Approximate values: calculated results with some random noise added.

Entry for the As dopant occupying the Ge position at site 1, next to 1 Ti and 4 Ge, within amorphous Ti0.33(Si,Ge)0.67 in contact with Si0.5Ge0.5 (sample 2): approximate r2SCAN (VASP, relaxed, k points: 4) shift of the electron barrier = about -0.36 eV.
We report the approximate HSE06 + spin-orbit coupling shift of the electron barrier for a substitutional arsenic dopant at the amorphous-Ti0.50Si0.50-on-Si contact (wide sample 9, atomic layer 1, Si site 2, neighbouring atoms: 1 Ti and 4 Si) as -0.11 eV.
Evaluating the shift of the electron barrier for the a-Ti0.50Si0.50/Si contact with Si-site P in the film (wide sample #7, site #23, neighbors 7 × Ti, 2 × Si) with approximate r2SCAN (Ansatz, on VASP's structure) gives 0.0 eV.
Density functional theory with approximate r2SCAN (VASP, relaxed) puts the shift of the electron barrier for a-Ti0.50Si0.50/Si (contact sample 17, dopant: P_Si, plane 5, site 1, NN: 4 Si) at -0.95 eV.
Turning to Sb for Si in plane 3 (site 3, with 4 Si as neighbours) at a contact of amorphous Ti0.50Si0.50 on Si, sample 1, the approximate r2SCAN (VASP, relaxed) shift of the electron barrier amounts to -0.17 eV.
In approximate r2SCAN (Ansatz, on VASP's structure, k points: 4), the shift of the electron barrier associated with Al for Si in plane 1 (site 2, with 1 Ti, 2 Ge and 2 Si as neighbours) at a contact of amorphous Ti0.33(Si,Ge)0.67 on Si0.5Ge0.5, sample 2 is about 0.25 eV.
Method: approximate r2SCAN (VASP, relaxed, force limit: 0.01, k points: 4, spin orbit: False); property: shift of the electron barrier; structure: a-Hf0.50Si0.50/Si (contact sample 2, dopant: P_Si, plane 5, site 1, NN: 4 Si); value: -0.51 eV.
